Estimates, from a fitted model

For each compound: ML-estimated static permittivity; ML-estimated point of fusion [K]
Tl$_3$SbSe$_3$ = 34.2 624
Rb3HoFe3O6 = 12.0 1479
Ba$_{1.7}$Mg$_{0.3}$YNbCe$_{0.016}$O$_{6.032}$ = 38.2 2405
DySiNbO$_6$ = 17.6 1941
CaSrSi$_4$O$_4$N$_4$ = 10.1 1828
magnesium manganese selenide (MgMn$_2$Se$_5$) = 15.2 1121
tungsten niobium oxide (W$_{0.93}$Nb$_{0.07}$O$_3$) (P6/mmm, no. 191) = 50 1665
gadolinium strontium bismuth oxide (GdSr$_4$Bi$_3$O$_{10}$) = 19.6 1570
PrPIrO6 = 11.7 1544
KLiSiMoO$_6$ = 9.2 1056
Sr$_2$CaGe$_2$O$_7$ = 10.4 1772
sodium lanthanum chloride (Na$_2$La$_3$Cl$_{11}$) = 9.0 977
Cr3Fe5C2O15 = 14.7 1581
Ti4CdCu3PtS14 = 32.7 1228
TiPBiS$_6$ = 34.5 977
iron vanadium niobium oxide (Fe$_2$VNbO$_8$) = 18.9 1532
V3FeO9 = 12.4 1212
Eu3Fe3Sb2O14 = 18.0 1787
titanium mercury oxide (Ti$_2$Hg$_3$O$_7$) = 28.6 1140
Na3Cr2ReAg4O13 = 9.2 852
PbSn0.2Ti0.8O3 = 195 1325
neodymium gadolinium oxide (NdGdO$_3$) = 24.8 2445
BaZn2WO6 = 21.4 1600
CoZr(GeS3)3 = 11.0 1156
Ca0.79Sr0.21MnO3 = 36.3 1908
Sn3(AsS3)4 = 18.9 720
rubidium neodymium bromide (Rb$_7$Nd$_2$Br$_{13}$) = 6.4 982
barium lanthanum tantalum sulfide (Ba$_3$LaTa$_3$S$_{12}$) = 29.4 1503
Ag3NO3 = 9.7 640
Dy2NiWO7 = 18.5 2095
ZrTe$_2$Br$_{12}$ = 8.3 527
cadmium zinc arsenide (Cd$_{0.88}$Zn$_{0.12}$As$_2$) (I4$_1$22, no. 98) = 17.3 887